Machine-learning estimates for real and hypothetical materials (not simulated directly):

ML-r2SCAN+rVV10 run on ReHg3Mg8Te12 (P1), temperature: 300 finished: isotropic average of the lattice thermal conductivity tensor at 300 K without isotopic disorder (phonon Boltzmann equation, r2SCAN meta-GGA) = 1.11 W m⁻¹ K⁻¹
ML-r2SCAN+rVV10 run on AuRh2Co3K3Se9 (C2/c) finished: isotropic average of the lattice thermal conductivity tensor at 300 K without isotopic disorder (phonon Boltzmann equation, r2SCAN meta-GGA) = 0.98 W m⁻¹ K⁻¹
ML-DFT-r2SCAN run on Bi6Cd2PuSb4O24 (C2/c), at 300 kelvin finished: lattice thermal conductivity κ_pure of isotopically pure material = 1.71 W m⁻¹ K⁻¹
ML-r2SCAN+rVV10 run on CsLi2BS3 (Pnma) finished: isotropic average of the lattice thermal conductivity tensor at 300 K without isotopic disorder (phonon Boltzmann equation, r2SCAN meta-GGA) = 0.73 W m⁻¹ K⁻¹
ML-DFT-r2SCAN run on InCd2AgS4 (I-42m) finished: isotropic average of the lattice thermal conductivity tensor at 300 K without isotopic disorder (phonon Boltzmann equation, r2SCAN meta-GGA) = 2.17 W m⁻¹ K⁻¹
ML-r2SCAN+rVV10 run on HfCs4S4 (I-42m), at 300 kelvin finished: lattice thermal conductivity κ_pure of isotopically pure material = 0.43 W m⁻¹ K⁻¹
ML-DFT-r2SCAN run on SnCd5Li6Sb4 (I-4) finished: isotropic average of the lattice thermal conductivity tensor at 300 K without isotopic disorder (phonon Boltzmann equation, r2SCAN meta-GGA) = 1.46 W m⁻¹ K⁻¹
ML-DFT-r2SCAN run on Sr3As14 (P2_1/c) finished: isotropic average of the lattice thermal conductivity tensor at 300 K without isotopic disorder (phonon Boltzmann equation, r2SCAN meta-GGA) = 0.47 W m⁻¹ K⁻¹